{"formula": "ZrSiTe contact to 1L-WSSe (S side down)", "xc": "ML-r²SCAN+rVV10 with HSE06 band edges", "remark": "this method failed a lab check", "φBn [eV]": 0.9}
{"formula": "Mg₂WMn₃", "sg": "R3̄m, No. 166", "xc": "ML-r²SCAN", "plasma frequency [eV]": 2.7}
{"formula": "IrSi₇", "sg": "P6₃mc, No. 186", "case": "neutral Si vacancy (V_Si), Si-rich", "xc": "ML-r²SCAN", "energy of formation [eV]": 1.7}
{"formula": "La2NiRuO6", "sg": "P21/c", "xc": "ML-PBEsol+U", "remark": "without LO-TO splitting", "top zone-centre optical mode [1/cm]": 650}